Estimates for ideal, clean interfaces

With estimated r²SCAN+rVV10, we obtain for a cementite-type Cr3C(001)/tetragonal ZrH2(112) stack a work of separation of 3.8 J/m².

Calculations on an α-Al(111)/chalcopyrite CuBS2(110) stack with estimated r²SCAN+rVV10 (remark: this method failed a lab check: work of separation) yield a work of separation of 0.6 J/m².

Calculations on a cubic PdCu3(100)/orthorhombic AlGaN2(100) [wurtzite (11-20)] stack with estimated r²SCAN+rVV10 (remark: this method failed a lab check: work of separation) yield a work of separation of 2.1 J/m².

With estimated r²SCAN+rVV10, we obtain for the Rh(001)/Ca-ended orthorhombic perovskite-structured CaTiO3(010) interface (remark: this method failed a lab check: a work of adhesion's change between two substrates) a work of separation of 1.3 J/m².

Calculations on a tetragonal TiAl3(101)/hexagonal Zr(10-11) stack with estimated r²SCAN+rVV10 yield a work of separation of 3.4 J/m².

With estimated r²SCAN+rVV10, we obtain for I-4 ZnIn2Se4(100) on Fm-3m LaN(100) a work of separation of 0.5 J/m².

With estimated r²SCAN+rVV10, we obtain for Im-3m Cr(110) on P-6m2 MoC(10-10) a work of separation of 5.8 J/m².

With estimated r²SCAN+rVV10, we obtain for an orthorhombic InS(010)/cubic SnTe(111) stack a work of separation of 0.5 J/m².

Calculations on the Zr(0001)/MnP-structured IrSi(011) interface with estimated r²SCAN+rVV10 (remark: this method has passed no lab check, and failed one on pairs that react) yield a work of separation of 4.4 J/m².

Calculations on a monoclinic AlNbO4(20-1)/HfO2(010) [Pbca] stack with estimated r²SCAN+rVV10 yield a work of separation of 1.2 J/m².

Calculations on the CuAu(101)/zircon-structured HfSiO4(101) interface with estimated r²SCAN+rVV10 (remark: this method failed a lab check: a work of adhesion's change between two substrates) yield a work of separation of 1 J/m².

With estimated r²SCAN+rVV10, we obtain for the Au(001)/ZrO2(100) (polar orthorhombic hafnia type) interface (remark: this method failed a lab check: a work of adhesion's change between two substrates) a work of separation of 0.7 J/m².

With estimated r²SCAN+rVV10, we obtain for P63/mcm Nb5N6(0001) on Pm-3m HfRu(111) a work of separation of 3.5 J/m².

With estimated r²SCAN+rVV10, we obtain for a cubic Mg2Ge(110)/tetragonal BaSrTi2O6(100) [perovskite (110)] stack a work of separation of 1.6 J/m².

Calculations on the Rh(111)/B-ended aluminium diboride-structured AlB2(0001) interface with estimated r²SCAN+rVV10 (remark: this method has passed no lab check, and failed one on pairs that react) yield a work of separation of 4.3 J/m².

Calculations on a hexagonal Pt2B(0001)/monoclinic ZnSiO3(100) stack with estimated r²SCAN+rVV10 (remark: this method failed a lab check: work of separation) yield a work of separation of 1.7 J/m².

Calculations on an α-Al(100)/hcp Lu(10-10) stack with estimated r²SCAN+rVV10 yield a work of separation of 2.8 J/m².

Calculations on a NaCl-type HoAs(100)/α-Al(100) stack with estimated r²SCAN+rVV10 yield a work of separation of 1.3 J/m².

Calculations on a bcc K(110)/trigonal Mg3Nb6O11(11-20) stack with estimated r²SCAN+rVV10 (remark: this method failed a lab check: work of separation) yield a work of separation of 1.1 J/m².

Calculations on a cubic LaMg(110)/orthorhombic perovskite SrRuO3(100) stack with estimated r²SCAN+rVV10 yield a work of separation of 4.1 J/m².

With estimated r²SCAN+rVV10, we obtain for a perovskite Ti3AlN(110)/trigonal Zr5Te6(10-11) stack a work of separation of 2.3 J/m².

Calculations on I4/mmm VNi3(101) on Fm-3m SrCl2(111) with estimated r²SCAN+rVV10 (remark: this method failed a lab check: work of separation) yield a work of separation of 0.8 J/m².

With estimated r²SCAN+rVV10, we obtain for P21/m Ir4Si5(001) on Pmn21 WTe2(001) a work of separation of 1.1 J/m².

Calculations on Fm-3m PbS(100) on F-43m GaN(110) with estimated r²SCAN+rVV10 yield a work of separation of 0.8 J/m².

Calculations on P42/ncm AuBr(001) on Pa-3 MgSe2(100) with estimated r²SCAN+rVV10 yield a work of separation of 0.2 J/m².

Calculations on an α-Ti3AlC2(0001)/hexagonal TaB2(0001) stack with estimated r²SCAN+rVV10 yield a work of separation of 7.2 J/m².

With estimated r²SCAN+rVV10, we obtain for P6/mmm YCu5(10-10) on R3m NiS(10-11) a work of separation of 3 J/m².

Calculations on a fcc Pt(110)/tetragonal CoSn2(101) stack with estimated r²SCAN+rVV10 yield a work of separation of 3.5 J/m².

With estimated r²SCAN+rVV10, we obtain for Pm-3m FeNi3(100) on Cmcm CrB(111) a work of separation of 5.3 J/m².

Calculations on an α-W(110)/rhombohedral B13C2(01-12) stack with estimated r²SCAN+rVV10 yield a work of separation of 5.4 J/m².

With estimated r²SCAN+rVV10, we obtain for a L12 ThRh3(111)/zircon-type TbPO4(110) stack (remark: this method failed a lab check: work of separation) a work of separation of 1.5 J/m².

With estimated r²SCAN+rVV10, we obtain for a monoclinic TaTe2(20-1)/rhombohedral Sb2Te3(0001) stack (remark: this method failed a lab check: work of separation) a work of separation of 0.3 J/m².